InRuS4 (I4_1md, #109) by ML-r2SCAN meta-GGA → maximum integrated spin magnetization within an atomic sphere 0.52 μB
C6H13InO3 (P1, #1) by ML-r2SCAN+rVV10 → energy offset between the first and second valence bands 0.292 eV
Ca3Al2Cr18Ge19S (P6_3/mmc, #194) by ML-r2SCAN meta-GGA → crystallographic density D_x 6.24 g/cm3
Ba2MgZr2Ti3O15 (P-1, #2), at 300 K by ML-r2SCAN meta-GGA → % of heat-carrying phonon scattering from 4ph processes 10.4
LaRh4ZnTl2 (P4/mmm) by ML-r2SCAN meta-GGA → RMS Fermi velocity 5.35 ×10⁵ m/s
Ba3Gd2O5(O2) (C2/m) by ML-HSE06 hybrid DFT → birefringence Δn 0.051
cubic BaTe(100)/chalcopyrite CaGeN2(001) interface by ML-r2SCAN+rVV10 → interface dipole -0.17 eV
AgSbTeO6 (P-31c, #163) by ML-r2SCAN meta-GGA → electron–LO-phonon coupling constant α_e 1.44
Li6TaNbSe8 (F-43m), Ge on Nb's site, in the growth that favours it most by ML-r2SCAN with HSE06 band edges (remark: further charges may be stable) → E_f(q = 0, E_F = E_VBM) 0.90 eV
TaNb3Cu8Au4S16 (P-42m, #111) by ML-r2SCAN shifted to the HSE06 gap → predicted onset–gap separation (E_onset − E_gap) 0.360 eV
In(101)/YB-ended YB2(11−21) interface by ML-r2SCAN+rVV10 → interfacial distance 1.75 Å
Ca2Pt4GeSb3 (P-4m2, #115) by ML-r2SCAN meta-GGA → ε″(633 nm) 11.8